Values estimated by a neural network for materials that may not exist.

Fm-3m Pt(111) on top of P-4m2 CdZnTe2(100) [zincblende (110)] was studied in ML-r²SCAN+rVV10 with HSE06 band edges (remark: this method failed a lab check), where its n-type Schottky barrier equals 0.60 eV.